Estimated by a model fitted to DFT

| formula | symmetry | system | method | remark | result |
|---|---|---|---|---|---|
| silicon | - | complex of one Cl atom in place of a host Si atom and Ag at a site normally held by Si at nearest-neighbour separation | ML-estimated HSE06 | shallow levels aren't counted | ε(+2/+1) − E_V 0.14 eV |
| alpha-Al2O3 | - | F_O substitution next to P on the O site | ML-estimated HSE06 | - | binding energy in the neutral charge state 5.21 eV |
| monoclinic HfO2 | P21/c | first-neighbour pair formed by one Na atom in an interstitial position and the Cd_Hf substitutional defect | ML-predicted HSE06 | - | pair binding energy for a Fermi level at the conduction band's bottom 0.67 eV |
| 4H-SiC | - | nickel at a carbon site next to tin replacing a carbon atom | ML-estimated HSE06 | shallow levels aren't counted | transition level below conduction band (0/-1) 1.06 eV |
| β-Ga2O3 | - | complex of a single O vacancy and Se at a site normally held by O at nearest-neighbour separation | ML-predicted HSE06 | - | energy released by the reaction Se_O(0) + v_O(0) → Se_O–v_O(0) 0.35 eV |
| zinc-blende InP | F-43m | K_In substitutional defect paired with substitutional Cl on the P site at nearest-neighbour distance | ML-HSE06 | - | binding energy for all-neutral constituents 3.37 eV |
| wurtzite AlN | - | beryllium at an aluminum site next to a Sn_Al substitution | estimated HSE06 | - | pair binding energy at total charge -2 -0.17 eV |
| rutile (TiO2) | - | substitutional Ta on the Ti sublattice next to a Co atom at an interstitial site | ML-estimated HSE06 | - | charge-conserving binding energy for Ta_Ti(+1) + Co_i(+2) → Ta_Ti–Co_i(+3) -0.09 eV |
| C | Fd-3m | Bi atom occupying a C site paired with a P atom occupying a C site | ML-predicted HSE06 | shallow levels aren't counted | ε(0/-1) referenced to the valence band edge 4.62 eV |
| GeO2 | P3121 | interstitial palladium diffusion, α-quartz, charge +1 | estimated r2SCAN | - | migration barrier 0.47 eV |